Output of a DFT surrogate for possibly hypothetical materials

Calculations on HfNiO$_{8}$Sb$_{2}$ (space group R3m) with ML-HSE06 hybrid DFT yield an electronic dielectric constant of 3.94. With ML-HSE06 hybrid DFT, we obtain for AlF$_{5}$Zn (space group C2/c) an electronic dielectric constant of 2.02. With ML-HSE06, on the structure from r2SCAN+U, we obtain for Ba$_{2}$Cu$_{2}$O$_{6}$Ru (space group Cm) an electronic dielectric constant of 5.27. With ML-r2SCAN meta-GGA, we obtain for Ga$_{3}$Nb$_{2}$O$_{12}$P (space group R3) an electronic dielectric constant of 4.04. Calculations on SbGaSnF6 (space group Cm) with ML-HSE06 hybrid DFT yield an electronic dielectric constant of 3.05. With ML-r2SCAN meta-GGA, we obtain for O$_{7}$Pd$_{2}$Sc$_{2}$ (space group Fd$\bar{3}$m) an electronic dielectric constant of 8.2. With ML-HSE06+D3, we obtain for BrGaSe (space group R3m) an electronic dielectric constant of 5.04. Calculations on F$_{2}$FrHO$_{6}$S$_{2}$ (space group C2/c) with ML-r2SCAN meta-GGA yield a clamped-ion permittivity ε$_{∞}$ computed with the r2SCAN functional of 2.16. Calculations on BeGaSe$_{4}$Tl (space group Cmcm) with ML-r2SCAN meta-GGA yield a clamped-ion permittivity ε$_{∞}$ computed with the r2SCAN functional of 8.0. Calculations on Ga(NH3)Br3 (space group P-1) with ML-r2SCAN and r2SCAN+rVV10 yield an electronic dielectric constant of 3.01. Calculations on C$_{2}$HfO$_{6}$Sr (space group P$\bar{1}$) with ML-r2SCAN+U and HSE06 yield an electronic dielectric constant of 2.97. Calculations on ordered CaHf$_{0.125}$Ti$_{1.875}$O$_{5}$ (space group Cm) with ML-r2SCAN meta-GGA yield an electronic dielectric constant of 4.49. Calculations on La2Nd4TeO12 (space group P1) with ML-HSE06, on the structure from r2SCAN yield an electronic dielectric constant of 3.83. Calculations on NaNiO$_{6}$WY (space group P2$_{1}$) with ML-r2SCAN+U and HSE06 yield an electronic dielectric constant of 4.26. Calculations on C$_{8}$H$_{15}$B$_{9}$O$_{2}$Ru (space group P2$_{1}$) with ML-r2SCAN meta-GGA yield an electronic dielectric constant of 3.10. With ML-r2SCAN meta-GGA, we obtain for N$_{4}$Th$_{3}$ (space group I$\bar{4}$3d) an electronic dielectric constant of 9.4. Calculations on BaMnSr$_{2}$Te$_{4}$ (space group Cmcm) with ML-HSE06 hybrid DFT yield an electronic dielectric constant of 5.70. With ML-HSE06 hybrid DFT, we obtain for F$_{13}$Lu$_{4}$Tl (space group I$\bar{4}$) an electronic dielectric constant of 2.59. Calculations on O$_{5}$V$_{2}$ (space group C2/c) with ML-r2SCAN meta-GGA yield an electronic dielectric constant of 8.2. With ML-r2SCAN meta-GGA, we obtain for BaNa$_{2}$S$_{2}$ (space group P$\bar{3}$m1) an electronic dielectric constant of 3.78. Calculations on Mg8Se7S (space group F-43m) with ML-HSE06 hybrid DFT yield an electronic dielectric constant of 4.16. Calculations on As$_{2}$O$_{9}$PSc$_{3}$ (space group C2/c) with ML-r2SCAN meta-GGA yield a clamped-ion permittivity ε$_{∞}$ computed with the r2SCAN functional of 3.79. Calculations on BaNNaNbO$_{5}$Ta (space group P4mm) with ML-r2SCAN meta-GGA yield a clamped-ion permittivity ε$_{∞}$ computed with the r2SCAN functional of 5.21. Calculations on CsF$_{3}$Sr (space group I4/mcm) with ML-r2SCAN and HSE06 yield an electronic dielectric constant of 2.12. Calculations on C$_{2}$H$_{4}$N$_{8}$O$_{2}$Zn (space group C2/c) with ML-r2SCAN meta-GGA yield an electronic dielectric constant of 2.79. With ML-HSE06 hybrid DFT, we obtain for BiKO$_{8}$W$_{2}$ (space group C2/c) an electronic dielectric constant of 4.50. Calculations on B$_{2}$C$_{2}$Ca (space group I4/mcm) with ML-HSE06 hybrid DFT yield an electronic dielectric constant of 10.6. With ML-r2SCAN+U and HSE06, we obtain for Mg$_{14}$NiO$_{16}$Zn (space group Pmmm) an electronic dielectric constant of 3.15. Calculations on Nb$_{2}$O$_{5}$ (space group Pbam) with ML-HSE06 hybrid DFT yield an electronic dielectric constant of 4.64. With ML-r2SCAN and r2SCAN+rVV10, we obtain for CsCuPo$_{3}$Se (space group P2$_{1}$2$_{1}$2$_{1}$) an electronic dielectric constant of 14.2. With ML-HSE06 hybrid DFT, we obtain for Au$_{3}$GdO$_{6}$ (space group P$\bar{1}$) an electronic dielectric constant of 5.49. Calculations on CaCdMg$_{2}$P$_{4}$ (space group C2/m) with ML-HSE06, on the structure from r2SCAN yield an electronic contribution to the relative permittivity at the HSE06 level of 8.7.